Approximate values from a learned model for materials that may not exist.

OsSi2P4 (space group P1)
functional: ML-r²SCAN+SOC
coefficient α of the linear-in-k spin splitting in the conduction band: 0.1888 eV Å

Mg₆Se₅S (space group C2/m, no. 12)
functional: ML-DFT (r2SCAN)
vibrational free energy at 200 K: 12.4 meV atom⁻¹

LaF₂Al₄Si (space group Pmm2, no. 25)
functional: ML-DFT (r2SCAN)
density of states at the Fermi level: 0.193 per eV per atom

Al3VFe2 (space group P4/mmm)
functional: ML-DFT (r2SCAN)
negative of the ratio of the real to the imaginary part of the permittivity at 633 nm: 0.04

SrPt₅Si₃ (space group Cmcm, no. 63)
functional: ML-DFT (r2SCAN)
interband ε2 at 0.75 eV: 39.8

Al₀.₈₇₅Ga₀.₁₂₅As₀.₈₇₅P₀.₁₂₅/In₀.₁₈₇₅Al₀.₃₇₅Ga₀.₄₃₇₅P heterojunction, strained to In₀.₁₈₇₅Ga₀.₈₁₂₅P (001)
functional: ML-HSE06+SOC
predicted band gap Eg of In₀.₁₈₇₅Al₀.₃₇₅Ga₀.₄₃₇₅P: 2.21 eV

Y₄Fe₉Cu₆SiSn₂ (space group Imm2, no. 44)
functional: ML-DFT (r2SCAN)
average sound speed v_avg: 2.97 km/s

RbAgSe₄ (space group P2₁2₁2₁, no. 19), Li in an interstitial position, at the chemical potential limit most favorable to the defect
functional: ML-r²SCAN+rVV10 with HSE06 band edges
remark: further charges may be stable
E_f(q = 0, EF = E_VBM): 1.35 eV